ML-r²SCAN+rVV10 predicts that P-3m1 BaMg2Sb2(0001) on Fm-3m Cu(100) (remark: this method failed a lab check) has a work of separation of 1.7 J/m².

ML-r²SCAN+rVV10 gives Mg<sub>3</sub>Sb<sub>2</sub> (0001) grown on CdAs<sub>2</sub> (100) (remark: this method failed a lab check) a work of separation of 0.9 J/m².

ML-r²SCAN+rVV10 predicts that Ba<sub>3</sub>SnO (110) grown on CoPt (100) (remark: this method failed a lab check) has a work of separation of 2.0 J/m².

ML-r²SCAN+rVV10 gives ThS₂(001) (Pnma)/LiCoO₂(101̄4) (R3̄m) (remark: this method failed a lab check) a work of separation of 1.1 J/m².

ML-r²SCAN+rVV10 predicts that Ti<sub>2</sub>GaC (10-10) grown on HfSiO<sub>4</sub> (101) (remark: this method failed a lab check) has a work of separation of 1.4 J/m².

ML-r²SCAN+rVV10 predicts that Fm-3m SrO(100) on F-43m BP(110) (remark: this method failed a lab check) has a work of separation of 0.4 J/m².

ML-r²SCAN+rVV10 predicts that P63/mmc Ti(10-10) on P63/m AcBr3(10-10) (remark: this method failed a lab check) has a work of separation of 0.9 J/m².

ML-r²SCAN+rVV10 gives NaBr (110) grown on KN<sub>3</sub> (001) (remark: this method failed a lab check) a work of separation of 0.4 J/m².

ML-r²SCAN+rVV10 predicts that NbB<sub>2</sub> (10-11) grown on SrSb<sub>2</sub>O<sub>6</sub> (10-11) (remark: this method failed a lab check) has a work of separation of 1.8 J/m².

ML-r²SCAN+rVV10 predicts that Rh (111) grown on CuTe (001) (remark: this method failed a lab check) has a work of separation of 1.7 J/m².

ML-r²SCAN+rVV10 predicts that MoP (10-10) grown on BaAg<sub>5</sub> (11-21) (remark: this method failed a lab check) has a work of separation of 1.9 J/m².

ML-r²SCAN+rVV10 predicts that Cs₂PtCl₆(111) (Fm3̄m)/Mo(100) (Im3̄m) (remark: this method failed a lab check) has a work of separation of 1.4 J/m².